Estimates, from a fitted model

For each compound: ML-estimated Debye characteristic temperature [K]; ML-estimated volume per atom [Å³]; ML-estimated bulk modulus [GPa]
Ti₃Al₀.₆₄Ga₀.₃₆ | 468 16.71 110
Ga3 La1 V1 | 307 19.17 88
As2 C2 K2 O1 | 187 24.1 14.3
AlCo₁.₇₁Cr₀.₂₉B₂ | 688 9.16 194
In0.75Sn0.25Te (Fm-3m) | 157 30.8 35.5
Mg4P7 | 452 20.5 55
La2 O7 | 367 13.46 105
Mg2.99Y0.01As2 | 326 23.1 52
Al1 O1 S1 Se1 Y1 | 311 19.51 72
C1 Dy1 Re2 Si1 | 330 15.26 199
Ag15Si4 | 226 16.46 100
MgSnNi | 328 18.30 86
CeIn | 179 29.7 52
Ag7 Mg4 Zr6 | 277 19.77 90
V₀.₀₂Ta₀.₉₈ | 252 18.00 197
As1 Rh1 Yb1 | 229 17.83 121